{"formula": "Na2Sr2Li2MgSi2N6", "sg": "C2/m", "case": "Eu on Sr's site", "xc": "ML-r2SCAN with HSE06 band edges", "remark": "further charges may be stable", "(+1/0) level relative to the valence band maximum [eV]": 1.60}
{"formula": "Mg4Sb2O9", "sg": "P-3c1", "case": "interstitial Co", "xc": "an ML model of the study of a defect (r2SCAN, against HSE06's band edges)", "remark": "further charges may be stable", "E_form (mid-gap Fermi level, growth conditions favoring the defect) [eV]": 1.52}
{"formula": "strontium zinc phosphide SrZnP14", "sg": "Pnma", "xc": "ML-DFT-r2SCAN", "formation enthalpy [eV/atom]": -0.27}
{"formula": "thulium magnesium silver antimonide TmMgAgSb2", "sg": "P3m1", "case": "antimony antisite on the magnesium site (Sb_Mg)", "xc": "ML-r2SCAN+rVV10 with HSE06 band edges", "remark": "further charges may be stable; 4f levels left out", "(+1/0) level relative to the valence band maximum [eV]": 0.28}
{"formula": "ML InSe contacted by Pb(110)", "xc": "ML-r2SCAN+rVV10", "unrelaxed work of separation W_sep [J m-2]": 0.35}
{"formula": "rhombohedral Ba3As2O8(01-12) on a half-Heusler LiAlSi(100) substrate", "xc": "ML-r2SCAN+rVV10 with HSE06 band edges", "barrier height for holes going from Ba3As2O8 to LiAlSi [eV]": -4.71}
{"formula": "potassium tetrabromoindate (KInBr4)", "sg": "Pnna", "xc": "ML-r2SCAN+rVV10", "predicted energy gap [eV]": 3.39}
{"formula": "BeIn6HgSeS8", "sg": "R3m", "xc": "ML-r2SCAN+rVV10", "hole effective mass mp* [m0]": 1.20}
{"formula": "TlIn2GaWS6", "sg": "P4mm", "xc": "ML-r2SCAN+rVV10", "conduction-band effective mass [m0]": 0.94}
{"formula": "orthorhombic ZrSi(010)/tetragonal GeO2(110)", "xc": "ML-r2SCAN+rVV10", "remark": "this method failed a lab check", "W_sep [J m-2]": 1.58}
{"formula": "Al0.125Ga0.875As0.25P0.75/SiGe (Ge fraction 0.8125) heterojunction, (001) orientation, at the in-plane lattice constant of AlAs0.9375Sb0.0625", "xc": "ML-HSE06+SOC", "remark": "this method failed a lab check", "barrier height for electrons going from Al0.125Ga0.875As0.25P0.75 to Si0.1875Ge0.8125 [eV]": -0.05}
{"formula": "Cr4CoB4Os3", "sg": "P213", "case": "(210) surface", "xc": "ML-DFT-r2SCAN", "γ_surf [J m-2]": 2.84}
{"formula": "bismutocolumbite (bismuth niobate)", "case": "carbon interstitial (C_i)", "xc": "an ML model of the study of a defect (r2SCAN, against HSE06's band edges)", "remark": "further charges may be stable", "E_form (mid-gap Fermi level, growth conditions favoring the defect) [eV]": 0.67}
{"formula": "potassium perchlorate (KClO4)", "sg": "P2_1", "xc": "ML-DFT-r2SCAN", "formation enthalpy [eV/atom]": -0.64}
{"formula": "NaDySe2", "sg": "I-4", "case": "at 300 K", "xc": "ML-r2SCAN+rVV10", "isotopically pure κph [W/m-K]": 2.46}
{"formula": "Hf0.8Ba0.2O1.31N0.33 deposited on 4H-SiC", "xc": "ML-r2SCAN with hybrid band edges", "remark": "a learned potential made the glass; this method failed a lab check", "electron barrier height [eV]": 0.46}
{"formula": "monolayer BiOCl on RuO2(110)", "xc": "ML-r2SCAN+rVV10 with HSE06 band edges", "remark": "this method failed a lab check", "n-type Schottky barrier height [eV]": 0.52}
{"formula": "Pt3SbTe", "sg": "Pmc2_1", "xc": "ML-DFT-r2SCAN", "predicted energy gap [eV]": 0.00}
{"formula": "NbPb2O6", "sg": "P1", "xc": "ML-r2SCAN+U", "conduction-band effective mass [m0]": 1.00}
{"formula": "amorphous Al65Mg15Ti14B6 oxide", "xc": "ML-r2SCAN with HSE06's shift", "remark": "a learned potential made the glass; this method failed a lab check", "predicted Tauc band gap [eV]": 4.42}
{"formula": "Ag4SiO4", "sg": "P42/n", "case": "Cl on O's site", "xc": "ML-r2SCAN with HSE06 band edges", "remark": "further charges may be stable", "(+1/0) level relative to the valence band maximum [eV]": 1.62}
{"formula": "cubic VH2(111)/palmierite-type Ba3P2O8(0001), coincidence cell 2", "xc": "ML-r2SCAN+rVV10", "remark": "this method failed a lab check", "W_sep [J m-2]": 0.31}
{"formula": "amorphous S0.59Si0.41", "xc": "ML-r2SCAN+rVV10", "remark": "a learned potential made the glass", "density (d) [g/cc]": 2.05}
{"formula": "Cu2ZnSnTe2S2", "sg": "C2", "xc": "ML-DFT-r2SCAN", "εs": 14.8}